| Formula | Method | Remark | Result |
|---|---|---|---|
| SiGe3 channel with an amorphous Ga0.9Al0.1O1.09N0.27 dielectric | ML-r²SCAN with hybrid band edges | a learned potential made the glass; this method failed a lab check | CBO (Ga0.9Al0.1O1.09N0.27 − SiGe3) 0.04 eV |
| amorphous MgHfO3 on 4H-SiC | ML-r²SCAN with hybrid band edges | a learned potential made the glass; this method failed a lab check | CBO (MgHfO3 − 4H-SiC) 0.69 eV |
| 4H-SiC channel with an amorphous Tb0.7Si0.3O1.22Al0.52 dielectric | ML-r²SCAN with hybrid band edges | a learned potential made the glass; this method failed a lab check; 4f levels left out | CBO (Tb0.7Si0.3O1.22Al0.52 − 4H-SiC) 0.68 eV |
| amorphous Ti0.8Al0.2O1.9 on monolayer WSe2 | ML-r²SCAN with hybrid band edges | a learned potential made the glass; this method failed a lab check | CBO (Ti0.8Al0.2O1.9 − WSe2) -0.22 eV |
| 4H-SiC channel with an amorphous LuTaO4 dielectric | ML-r²SCAN with hybrid band edges | a learned potential made the glass; this method failed a lab check | CBO (LuTaO4 − 4H-SiC) 0.37 eV |
| 4H-SiC channel with an amorphous TbO1.29N0.14 dielectric | ML-r²SCAN with hybrid band edges | a learned potential made the glass; this method failed a lab check; 4f levels left out | CBO (Tb1O1.29N0.14 − 4H-SiC) -0.19 eV |
| 1L WSe2 channel with an amorphous Al0.5Ti0.5O1.07N0.46 dielectric | ML-r²SCAN with hybrid band edges | a learned potential made the glass; this method failed a lab check | CBO (Al0.5Ti0.5O1.07N0.46 − WSe2) 0.10 eV |
| amorphous Ta2O5 on monolayer MoS2 | ML-r²SCAN with hybrid band edges | a learned potential made the glass; this method failed a lab check | CBO (Ta2O5 − MoS2) 1.11 eV |
| 4H-SiC channel with an amorphous N2Zr2O9 dielectric | ML-r²SCAN with hybrid band edges | a learned potential made the glass; this method failed a lab check | CBO (N2Zr2O9 − 4H-SiC) 0.64 eV |
| 4H-SiC channel with an amorphous Si0.8Tm0.2O1.9 dielectric | ML-r²SCAN with hybrid band edges | a learned potential made the glass; this method failed a lab check; 4f levels left out | CBO (Si0.8Tm0.2O1.9 − 4H-SiC) 2.33 eV |
| GaN channel with an amorphous Lu0.6Al0.4O1.2 dielectric | ML-r²SCAN with hybrid band edges | a learned potential made the glass; this method failed a lab check | CBO (Lu0.6Al0.4O1.2 − GaN) 1.62 eV |
| amorphous Ti0.6La0.4O1.31N0.33 on GaN | ML-r²SCAN with hybrid band edges | a learned potential made the glass; this method failed a lab check | CBO (Ti0.6La0.4O1.31N0.33 − GaN) 0.86 eV |
| GaN channel with an amorphous Lu0.9Si0.1O1.13N0.28 dielectric | ML-r²SCAN with hybrid band edges | a learned potential made the glass; this method failed a lab check | CBO (Lu0.9Si0.1O1.13N0.28 − GaN) 1.32 eV |
| GaN channel with an amorphous Be0.6B0.4O0.73N0.31 dielectric | ML-r²SCAN with hybrid band edges | a learned potential made the glass; this method failed a lab check | CBO (Be0.6B0.4O0.73N0.31 − GaN) 3.41 eV |
| 1L MoSe2 channel with an amorphous ZrO1.45N0.36 dielectric | ML-r²SCAN with hybrid band edges | a learned potential made the glass; this method failed a lab check | CBO (Zr1O1.45N0.36 − MoSe2) 1.26 eV |
| Ge channel with an amorphous Mg0.9Ba0.1O dielectric | ML-r²SCAN with hybrid band edges | a learned potential made the glass; this method failed a lab check | CBO (Mg0.9Ba0.1O1 − Ge) 2.39 eV |
| amorphous Zr0.5Si0.5O1.71N0.19 on 4H-SiC | ML-r²SCAN with hybrid band edges | a learned potential made the glass; this method failed a lab check | CBO (Zr0.5Si0.5O1.71N0.19 − 4H-SiC) 1.14 eV |
| amorphous Al0.8Si0.2O1.6 on GaAs | ML-r²SCAN with hybrid band edges | a learned potential made the glass; this method failed a lab check | CBO (Al0.8Si0.2O1.6 − GaAs) 2.62 eV |
| SiGe channel with an amorphous Zn0.6Ta0.4O1.6 dielectric | ML-r²SCAN with hybrid band edges | a learned potential made the glass; this method failed a lab check | CBO (Zn0.6Ta0.4O1.6 − SiGe) 1.11 eV |
| amorphous Pr0.7Si0.3O1.5 on 4H-SiC | ML-r²SCAN with hybrid band edges | a learned potential made the glass; this method failed a lab check; 4f levels left out | CBO (Pr0.7Si0.3O1.5 − 4H-SiC) 0.99 eV |
| amorphous Al0.6Si0.4O1.7 on monolayer WS2 | ML-r²SCAN with hybrid band edges | a learned potential made the glass; this method failed a lab check | CBO (Al0.6Si0.4O1.7 − WS2) 2.07 eV |
| InGaAs2 channel with an amorphous Hf0.6Ta0.4O2.2 dielectric | ML-r²SCAN with hybrid band edges | a learned potential made the glass; this method failed a lab check | CBO (Hf0.6Ta0.4O2.2 − InGaAs2) 2.47 eV |
| amorphous Al0.8Ti0.2O1.6 on 4H-SiC | ML-r²SCAN with hybrid band edges | a learned potential made the glass; this method failed a lab check | CBO (Al0.8Ti0.2O1.6 − 4H-SiC) 0.50 eV |
| 1L MoS2 channel with an amorphous Al0.7Ta0.3O1.8 dielectric | ML-r²SCAN with hybrid band edges | a learned potential made the glass; this method failed a lab check | CBO (Al0.7Ta0.3O1.8 − MoS2) 1.86 eV |
| InGaAs2 channel with an amorphous Si0.7Ti0.3O2 dielectric | ML-r²SCAN with hybrid band edges | a learned potential made the glass; this method failed a lab check | CBO (Si0.7Ti0.3O2 − InGaAs2) 2.80 eV |
| amorphous Al0.5B0.5O0.6N0.6 on Ge | ML-r²SCAN with hybrid band edges | a learned potential made the glass; this method failed a lab check | CBO (Al0.5B0.5O0.6N0.6 − Ge) 3.15 eV |
| 1L WSe2 channel with an amorphous Al0.9Be0.1O1.24N0.14 dielectric | ML-r²SCAN with hybrid band edges | a learned potential made the glass; this method failed a lab check | CBO (Al0.9Be0.1O1.24N0.14 − WSe2) 1.38 eV |
| InGaAs2 channel with an amorphous Hf2P2O9 dielectric | ML-r²SCAN with hybrid band edges | a learned potential made the glass; this method failed a lab check | CBO (Hf2P2O9 − InGaAs2) 4.04 eV |
| GaN channel with an amorphous Zr0.6La0.4O1.54N0.17 dielectric | ML-r²SCAN with hybrid band edges | a learned potential made the glass; this method failed a lab check | CBO (Zr0.6La0.4O1.54N0.17 − GaN) 1.42 eV |
| amorphous Y0.6Ga0.4O1.5 on SiGe3 | ML-r²SCAN with hybrid band edges | a learned potential made the glass; this method failed a lab check | CBO (Y0.6Ga0.4O1.5 − SiGe3) 1.60 eV |
| 4H-SiC channel with an amorphous Ga0.9Ge0.1O1.33N0.15 dielectric | ML-r²SCAN with hybrid band edges | a learned potential made the glass; this method failed a lab check | CBO (Ga0.9Ge0.1O1.33N0.15 − 4H-SiC) -1.01 eV |
| amorphous Si0.6Ba0.4O1.6 on InGaAs2 | ML-r²SCAN with hybrid band edges | a learned potential made the glass; this method failed a lab check | CBO (Si0.6Ba0.4O1.6 − InGaAs2) 3.37 eV |